A fitted model's guesses for materials that may not exist (not first-principles results)

At the ML-r2SCAN, from the Fermi surface level, Al2Ge3Li3 (#193) shows an average plasma frequency of 4.09 eV.